formula & method & remark & electron barrier height [eV] \\
\hline
single-layer MoSSe (Se side down) supported on VSe$_2$ & ML-r2SCAN+rVV10 with HSE06 band edges & this method failed a lab check & 1.45 \\
single-layer GeSe supported on RuAl (110) & ML-r2SCAN+rVV10 with HSE06 band edges & this method failed a lab check & 0.87 \\
single-layer WSe$_2$ supported on Ti$_3$C$_2$Cl$_2$ & ML-r2SCAN+rVV10 with HSE06 band edges & this method failed a lab check & 1.14 \\
single-layer SnS supported on Zn (0001) & ML-r2SCAN+rVV10 with HSE06 band edges & this method failed a lab check & 0.89 \\
single-layer Sb$_2$Te$_3$ supported on CoSi$_2$ (111) & ML-r2SCAN+rVV10 with HSE06 band edges & this method failed a lab check & -0.03 \\
single-layer InSe supported on Bi (01$\bar{1}$2) & ML-r2SCAN+rVV10 with HSE06 band edges & this method failed a lab check & 0.22 \\
single-layer MoSSe (S side down) supported on Ru (11$\bar{2}$0) & ML-r2SCAN+rVV10 with HSE06 band edges & this method failed a lab check & 0.85 \\
single-layer SnO supported on Zn (10$\bar{1}$0) & ML-r2SCAN+rVV10 with HSE06 band edges & this method failed a lab check & 1.80 \\
single-layer ZrNCl supported on Rh (111) & ML-r2SCAN+rVV10 with HSE06 band edges & this method failed a lab check & 0.25 \\
single-layer PtS$_2$ supported on Sn (100) & ML-r2SCAN+rVV10 with HSE06 band edges & this method failed a lab check & 0.75 \\
single-layer GaSe supported on PtTe & ML-r2SCAN+rVV10 with HSE06 band edges & this method failed a lab check & 1.36 \\
monolayer ZrS2 on ZrSiTe & ML-r2SCAN+rVV10 with HSE06 band edges & this method failed a lab check & 0.29 \\
monolayer Sb2Te3 on Ti2CCl2 & ML-r2SCAN+rVV10 with HSE06 band edges & this method failed a lab check & 0.23 \\
single-layer HfSe$_2$ supported on Sn (100) & ML-r2SCAN+rVV10 with HSE06 band edges & this method failed a lab check & 0.23 \\
single-layer PtSe$_2$ supported on Ru (10$\bar{1}$1) & ML-r2SCAN+rVV10 with HSE06 band edges & this method failed a lab check & 1.23 \\
single-layer PdSe$_2$ supported on Sb (0001) & ML-r2SCAN+rVV10 with HSE06 band edges & this method failed a lab check & 0.77 \\
monolayer WSSe (Se side down) on Al(100) & ML-r2SCAN+rVV10 with HSE06 band edges & this method failed a lab check & 1.07 \\
single-layer GaS supported on Ta (100) & ML-r2SCAN+rVV10 with HSE06 band edges & this method failed a lab check & 1.75 \\
monolayer SnO on NiTe2 & ML-r2SCAN+rVV10 with HSE06 band edges & this method failed a lab check & 2.08 \\
single-layer arsenene supported on Hf (0001) & ML-r2SCAN+rVV10 with HSE06 band edges & this method failed a lab check & 1.07 \\
single-layer MoSe$_2$ supported on NiAl (110) & ML-r2SCAN+rVV10 with HSE06 band edges & this method failed a lab check & 0.68 \\
single-layer ZrNCl supported on Zn (10$\bar{1}$0) & ML-r2SCAN+rVV10 with HSE06 band edges & this method failed a lab check & 0.21 \\
single-layer ZrS$_3$ supported on Cu (100) & ML-r2SCAN+rVV10 with HSE06 band edges & this method failed a lab check & 0.25 \\
monolayer ZrNCl on In(001) & ML-r2SCAN+rVV10 with HSE06 band edges & this method failed a lab check & 0.18 \\
single-layer HfS$_2$ supported on ZrSiSe & ML-r2SCAN+rVV10 with HSE06 band edges & this method failed a lab check & 0.29 \\
monolayer α-In2Se3 (octahedral In down) on NiSi2(111) & ML-r2SCAN+rVV10 with HSE06 band edges & this method failed a lab check & -0.44 \\
single-layer WSSe (Se side down) supported on Al (110) & ML-r2SCAN+rVV10 with HSE06 band edges & this method failed a lab check & 0.69 \\
single-layer HfSe$_2$ supported on IrO$_2$ (110) & ML-r2SCAN+rVV10 with HSE06 band edges & this method failed a lab check & 0.87 \\
monolayer WSSe (S side down) on TaN(100) & ML-r2SCAN+rVV10 with HSE06 band edges & this method failed a lab check & 0.42 \\
monolayer MoSe2 on NiSi2(110) & ML-r2SCAN+rVV10 with HSE06 band edges & this method failed a lab check & 0.99 \\
single-layer MoSe$_2$ supported on Ag (100) & ML-r2SCAN+rVV10 with HSE06 band edges & this method failed a lab check & 0.53 \\
single-layer WS$_2$ supported on Ag (110) & ML-r2SCAN+rVV10 with HSE06 band edges & this method failed a lab check & 0.39 \\